Estimates, from a fitted model

# ML-estimated energy gap [electronvolts]; ML-estimated average volume per atom [Å^3]
tetragonal Ba3 O7 Ti2 (I4/mmm, #139) | 3.3 14.4
Cd₀.₉Mn₀.₁Cl₂ | 5.1 25
La1 S3 Y1 | 2.3 24
orthorhombic Cu6 N4 S7 Sc5 (Imma, #74) | 1.2 14.8
In4 Mg1 S5 | 1.9 23
Co1 Nb2 O9 Sr3 | 2.4 12.8
Ce1 Na1 S4 | 1.9 23
Cu2Sn0.9Si0.1S3 | 1.2 19.9
Zn₀.₇Hg₀.₃Te | 1.2 29
Mn1 Se6 Si2 Tl2 | 1.9 27
Al3 Dy1 N4 O12 | 4.4 12.1
La₀.₈₅Sr₀.₁₅BiSSeO | 0.57 23
Cl26 Ga2 Li8 Ti3 | 3.0 23
Cd7 P6 Si1 | 1.2 22
Cs1 Rh1 S3 Zn1 | 1.6 25
Ba1 C2 F2 O6 Sr2 | 6.4 14.2
Rb2 S4 Sn1 Sr1 | 3.2 29
Cl2 Cs3 O10 Y1 | 6.8 19.1
Be3 S4 | 2.8 15.3
Cd0.8Mn0.2Ga2Se4 | 2.3 25
Bi2Te1.8S1.2 | 0.25 31
BiP3(BaO4)3 | 4.0 15.4
Cu₁.₄Ag₀.₆NiSnSe₄ | 0.9 23
LaLuSe3 | 1.5 26
Sr₀.₈₅Ba₀.₁₅TiO₃ | 3.3 12.1
B3 Ca2 K1 O7 | 5.6 12.4
Co2 La5 O12 | 1.6 14.4
MgSnAs2 | 1.1 27
Cs3GaS3 | 3.6 35
NaHfTl2Cl6 | 4.1 28
Rb2CdIn2Se5 | 2.3 31
Zn0.85Cu0.15O (P63mc) | 2.9 11.8